Ag2Mg(BO3)2 (space group C2/m) / ML-r2SCAN+U / volume 11.1 Å³/atom
Pa3Sc9Y2S16 (space group P4/m) / ML-optB86b-vdW / volume 19.4 Å³/atom
Tm2CSe (space group R-3m) / ML-r2SCAN+rVV10 / volume 18.9 Å³/atom
GaCo3Cu2 (space group P63/mmc) / ML-r2SCAN / volume 11.7 Å³/atom
Zn5Rh6Mo (space group Cmmm) / ML-r2SCAN / volume 13.5 Å³/atom
C4H8O2S2 (space group P21/c) / ML-r2SCAN+rVV10 / volume 9.42 Å³/atom
Na5Co4In5CrTe15 (space group Cm) / ML-r2SCAN / volume 29.8 Å³/atom
CaAl5Bi2 (space group Pbam) / ML-r2SCAN+rVV10 / volume 22.8 Å³/atom